Estimated by a model fitted to DFT

Compound & Method & Remark & Result \\
\hline
P63/mmc C(0001) on I41/amd Mo2N(001) & ML-estimated r2SCAN+rVV10 & - & work of interfacial separation 0.8 J m-2 \\
hexagonal LiPd(10-11) with an orthorhombic ScGe(111) overlayer & ML-estimated r2SCAN+rVV10 & - & work of interfacial separation 2.1 J m-2 \\
cubic LiCl(100) with a tetragonal Pt2Si(112) overlayer & ML-estimated r2SCAN+rVV10 & this method failed a lab check: work of separation & work of interfacial separation 0.3 J m-2 \\
body-centered cubic W(110) with a tetragonal PdHg(111) overlayer & ML-estimated r2SCAN+rVV10 & - & work of interfacial separation 3.5 J m-2 \\
hexagonal LiPd(0001) with a hexagonal Zr5Al3C(10-10) overlayer & ML-estimated r2SCAN+rVV10 & - & work of interfacial separation 3.6 J m-2 \\
rhombohedral Pt3Te4(0001) with a trigonal Ag2F(01-11) overlayer & ML-estimated r2SCAN+rVV10 & - & work of interfacial separation 0.8 J m-2 \\
pyrochlore Bi2Ru2O7(111) with a cubic LaNi2(100) overlayer & ML-estimated r2SCAN+rVV10 & - & work of interfacial separation 3.5 J m-2 \\
orthorhombic Cu2SnTe3(010) with a face-centered cubic Al(111) overlayer & ML-estimated r2SCAN+rVV10 & - & work of interfacial separation 0.9 J m-2 \\
orthorhombic BaAu2P4(001) with a cubic ZnS(110) overlayer & ML-estimated r2SCAN+rVV10 & - & work of interfacial separation 0.8 J m-2 \\
P63/mmc Nb2GaC(0001) on Fm-3m ZrB12(100) & ML-estimated r2SCAN+rVV10 & - & work of interfacial separation 4.9 J m-2 \\
Sc(0001)/ZrO2-terminated BaZrO3(001) (cubic perovskite structure) interface & ML-estimated r2SCAN+rVV10 & this method failed a lab check: a work of adhesion's change between two substrates & work of separation (WoS) 1.8 J m-2 \\
Pm-3m Pd3Sn(110) on P-3m1 CaMg2As2(10-11) & ML-estimated r2SCAN+rVV10 & this method failed a lab check: work of separation & work of interfacial separation 1.8 J m-2 \\
orthorhombic perovskite NaMgF3(010) with a cubic FeCo(110) overlayer & ML-estimated r2SCAN+rVV10 & this method failed a lab check: work of separation & work of interfacial separation 0.7 J m-2 \\
tetragonal HfSiS(001) with a cubic Pd3Sn(100) overlayer & ML-estimated r2SCAN+rVV10 & - & work of interfacial separation 1.7 J m-2 \\
hexagonal WSe2(0001) with a tetragonal Ti5Te4(100) overlayer & ML-estimated r2SCAN+rVV10 & this method failed a lab check: work of separation & work of interfacial separation 0.2 J m-2 \\
TiAl(101)/TaN-terminated Ta2N(10−11) (ε-Fe2N structure) interface & ML-estimated r2SCAN+rVV10 & this method has passed no lab check, and failed one on pairs that react & work of separation (WoS) 3.1 J m-2 \\